Learned estimates of DFT results for materials that may not exist

Calculations on Hg0.5Zn0.5S/In0.5625Al0.4375As0.375P0.625 on ZnS0.75Te0.25(001) with ML-HSE06+SOC (remark: this method failed a lab check) yield an Ec(second layer) - Ec(first layer) of 0.92 eV. With ML-HSE06+SOC, we obtain for the Al0.0625Ga0.9375As0.9375Sb0.0625/In0.125Al0.6875Ga0.1875As interface, pseudomorphic on GaAs(001) (remark: this method failed a lab check) an Ec(second layer) - Ec(first layer) of 0.22 eV. With ML-HSE06+SOC, we obtain for the AlAs0.375Sb0.625/Al0.75Ga0.25As0.6875Sb0.3125 interface, pseudomorphic on GaAs0.1875Sb0.8125(001) (remark: this method failed a lab check) an Ec(second layer) - Ec(first layer) of -0.13 eV. With ML-HSE06+SOC, we obtain for the In0.3125Al0.6875As/CdS interface, pseudomorphic on InP(001) (remark: this method failed a lab check) an Ec(second layer) - Ec(first layer) of -0.83 eV. With ML-HSE06+SOC, we obtain for In0.8125Ga0.1875As/InAs0.75P0.25 on InAs0.125P0.875(110) (remark: this method failed a lab check) an Ec(second layer) - Ec(first layer) of 0.09 eV. Calculations on the CdSe0.6875Te0.3125/Hg0.5625Zn0.4375Te interface, pseudomorphic on ZnTe(001) with ML-HSE06+SOC (remark: this method failed a lab check) yield an Ec(second layer) - Ec(first layer) of 0.14 eV. Calculations on the Ge0.875Sn0.125/Si0.625Ge0.375 interface, pseudomorphic on Si0.3125Ge0.6875(001) with ML-HSE06+SOC (remark: this method failed a lab check) yield an Ec(second layer) - Ec(first layer) of -0.30 eV. With ML-HSE06+SOC, we obtain for the In0.5Al0.5As/In0.875Ga0.125As interface, pseudomorphic on In0.375Al0.625As(001) (remark: this method failed a lab check) an Ec(second layer) - Ec(first layer) of -0.70 eV. With ML-HSE06+SOC, we obtain for the Si0.09375Ge0.90625/Si0.25Ge0.75 interface, pseudomorphic on Si0.375Ge0.625(001) (remark: this method failed a lab check) an Ec(second layer) - Ec(first layer) of -0.05 eV. Calculations on the In0.75Ga0.25As/Al0.5625Ga0.4375As0.125Sb0.875 interface, pseudomorphic on In0.5Al0.5As(001) with ML-HSE06+SOC (remark: this method failed a lab check) yield an Ec(second layer) - Ec(first layer) of 1.05 eV. With ML-HSE06+SOC, we obtain for the Si0.4375Ge0.5625/Si0.59375Ge0.40625 interface, pseudomorphic on Si0.25Ge0.75(001) (remark: this method failed a lab check) an Ec(second layer) - Ec(first layer) of -0.16 eV. Calculations on the Al0.6875Ga0.3125As/AlAs0.6875Sb0.3125 interface, pseudomorphic on Si0.5Ge0.5(001) with ML-HSE06+SOC (remark: this method failed a lab check) yield an Ec(second layer) - Ec(first layer) of -0.20 eV. Calculations on the CdS0.75Te0.25/In0.375Al0.5625Ga0.0625As interface, pseudomorphic on InP(110) with ML-HSE06+SOC (remark: this method failed a lab check) yield an Ec(second layer) - Ec(first layer) of 0.52 eV. With ML-HSE06+SOC, we obtain for the Si0.875Sn0.125/Si0.96875Sn0.03125 interface, pseudomorphic on Si(001) (remark: this method failed a lab check) an Ec(second layer) - Ec(first layer) of 0.02 eV. With ML-HSE06+SOC, we obtain for the In0.625Al0.1875Ga0.1875As/In0.1875Al0.75Ga0.0625As0.875Sb0.125 interface, pseudomorphic on In0.5Ga0.5As(001) (remark: this method failed a lab check) an Ec(second layer) - Ec(first layer) of 0.70 eV. With ML-HSE06+SOC, we obtain for the Al0.625Ga0.375As0.875P0.125/GaAs interface, pseudomorphic on GaAs(110) (remark: this method failed a lab check) an Ec(second layer) - Ec(first layer) of -0.25 eV. With ML-HSE06+SOC, we obtain for the CdS0.875Se0.125/Zn0.4375Mg0.5625S interface, pseudomorphic on InP(001) (remark: this method failed a lab check) an Ec(second layer) - Ec(first layer) of 1.14 eV. Calculations on the AlAs0.8125P0.1875/In0.125Al0.625Ga0.25As interface, pseudomorphic on In0.125Ga0.875As(001) with ML-HSE06+SOC (remark: this method failed a lab check) yield an Ec(second layer) - Ec(first layer) of 0.32 eV. Calculations on the AlAs0.0625Sb0.9375/In0.5625Al0.4375As0.5625Sb0.4375 interface, pseudomorphic on In0.1875Ga0.8125Sb(001) with ML-HSE06+SOC (remark: this method failed a lab check) yield an Ec(second layer) - Ec(first layer) of -0.68 eV. With ML-HSE06+SOC, we obtain for the InAs0.5P0.5/In0.9375Ga0.0625As interface, pseudomorphic on ZnS0.25Te0.75(110) (remark: this method failed a lab check) an Ec(second layer) - Ec(first layer) of -0.21 eV. With ML-HSE06+SOC, we obtain for GaP/Al0.6875Ga0.3125As0.125P0.875 on In0.75Al0.25As(001) (remark: this method failed a lab check) an Ec(second layer) - Ec(first layer) of 0.09 eV. With ML-HSE06+SOC, we obtain for In0.125Al0.75Ga0.125N/In0.1875Ga0.8125N on Mg0.375Zn0.625O(10−10) (remark: this method failed a lab check) an Ec(second layer) - Ec(first layer) of -0.85 eV. Calculations on the In0.125Ga0.875As/In0.9375Al0.0625P interface, pseudomorphic on InP(110) with ML-HSE06+SOC (remark: this method failed a lab check) yield an Ec(second layer) - Ec(first layer) of 0.39 eV. With ML-HSE06+SOC, we obtain for the In0.5625Al0.3125Ga0.125As/AlP interface, pseudomorphic on InAs(001) (remark: this method failed a lab check) an Ec(second layer) - Ec(first layer) of 0.09 eV.